Estimates, from a fitted model

Columns: ML-estimated Debye temperature [K]; ML-estimated formation enthalpy [eV/atom]
As2PdNi, 282 -0.37
BaGa1.6Ir3Ru0.4 intermetallic, 253 -0.43
gold titanium selenide AuTiSe2, 187 -0.8
SmCu4Au intermetallic, 267 -0.30
SbRhP, 419 -0.54
Mo5P0.87B2.13, 497 -0.42
hafnium tantalum fluoride HfTaF, 308 -1.6
Zn3H16C3S4Cs2O14, 267 -1.2
tantalum lead indium sulfide TaPb0.25In0.75S2, 197 -1.0
LaRhGe4Si2, 321 -0.49
Y15Ga44Ni52 intermetallic, 373 -0.54
SbH2C4S3, 197 0.22
tungsten iodide WI4, 107 -0.18
Fe0.4Si0.6, 704 -0.34
NiS1.94O0.06, 420 -0.43
Fe1.023As0.05Sb0.95, 326 -0.09
LaSi12Os4, 495 -0.43
SrIr2Al9 intermetallic, 383 -0.56
Ti2AlC0.55N0.45, 731 -1.0
Na4P2Zn, 295 -0.50
rubidium iron bromide RbFeBr3, 144 -1.3
nickel copper silicide NiCuSi3, 470 -0.22
TmSiNi2, 361 -0.74
lanthanum platinum oxide La11Pt4O9, 269 -2.8
TaBe2Mg2, 408 -0.02
Te2B, 176 0.07
LuSbCu4, 266 -0.33
ScI3 (scandium triiodide), 134 -1.4
Yb3Co intermetallic, 136 -0.14
Nb0.9Ta0.1 intermetallic, 260 -0.05
LuMn2Y5, 221 -0.10
Ru2BaP2O8, 363 -2.2